Machine-learning estimates, not calculations

I-42d MgGeP2(100) on Fm-3m KI(100)
functional: ML-estimated r2SCAN+rVV10
work per unit area to separate the interface into two free surfaces: 0.3 J/m^2

tetragonal NbAs(001) with a hexagonal MoC(10-10) overlayer
functional: ML-estimated r2SCAN+rVV10
work per unit area to separate the interface into two free surfaces: 5.15 J/m^2

monoclinic InNbO$_4$(010) with a cubic Mo(110) overlayer
functional: ML-estimated r2SCAN+rVV10
remark: this method failed a lab check: work of separation
work per unit area to separate the interface into two free surfaces: 2.31 J/m^2

orthorhombic AlInN$_2$(100) [wurtzite (11-20)] with an orthorhombic InVO$_4$(011) overlayer
functional: ML-estimated r2SCAN+rVV10
work per unit area to separate the interface into two free surfaces: 2.38 J/m^2